Estimates for ideal, clean interfaces

With ML-predicted r2SCAN+rVV10, we obtain for hexagonal Mg(10-10) on trigonal ZrS₂(0001) (remark: this method failed a lab check: work of separation) a work of separation of 0.9 J/m².

With ML-predicted r2SCAN+rVV10, we obtain for orthorhombic Ba₂In₂O₅(100) on rhombohedral RbTmO₂(0001) a work of separation of 0.6 J/m².